Machine-learning estimates, not calculations

{"formula": "film of Fm-3m Rh(110) on P6/mmm HfB2(11-20)", "xc": "estimated r2SCAN+rVV10", "work of separation [J/m^2]": 5.13}
{"formula": "film of I4/mmm In(101) on Pnma GeS(100)", "xc": "estimated r2SCAN+rVV10", "remark": "this method failed a lab check: work of separation", "work of separation [J/m^2]": 0.51}
{"formula": "film of I4/mcm CuAl2(110) on Pnma SnSe(100)", "xc": "estimated r2SCAN+rVV10", "remark": "this method failed a lab check: work of separation", "work of separation [J/m^2]": 1.02}
{"formula": "film of Cmcm YGe(010) on Pnma CaZrO3(100)", "xc": "estimated r2SCAN+rVV10", "remark": "this method failed a lab check: work of separation", "work of separation [J/m^2]": 1.38}